ML estimates for materials that may not exist (not calculations):

| formula | symmetry | method | estimated band gap E_g [eV] |
|---|---|---|---|
| monoclinic ordered Ga0.75Al1.25O3 | Cm, monoclinic | ML-HSE06 | 5.47 |
| Mn4CdGe2As2H6C6 | P-1 | ML-HSE06 | 1.59 |
| monoclinic CaHfLi2N4Zr | P2/c, monoclinic | ML-HSE06 | 2.00 |
| triclinic O48Pd3Pt10Sc12Si2 | P1, triclinic | ML-DD-r²SCANH with spin-orbit coupling | 2.74 |
| NbVPtSe7 | P-1 | ML-HSE06 | 0.05 |
| monoclinic ordered K0.25Na0.75GaTe2 | C2, monoclinic | ML-HSE06 | 2.08 |
| rhombohedral Bi3S6Sb | R32, rhombohedral | ML-HSE06 | 1.28 |
| tetragonal Ba3O12RaTi4 | I4mm, tetragonal | ML-HSE06 | 3.39 |